# Properties predicted by machine learning for real and hypothetical materials

Compound & Space group & Functional & Birefringence at 589 nm \\
\hline
K2BiWO4(PO4) & No. 73 & ML-r²SCAN shifted to the HSE06 gap & 0.03 \\
KCaF3 & No. 63 & ML-r²SCAN+rVV10 shifted to the HSE06 gap & 0.005 \\
IrPSe & No. 29 & ML-r²SCAN shifted to the HSE06 gap & 0.05 \\
Bi3CuS5 & No. 97 & ML-r²SCAN shifted to the HSE06 gap & 0.4 \\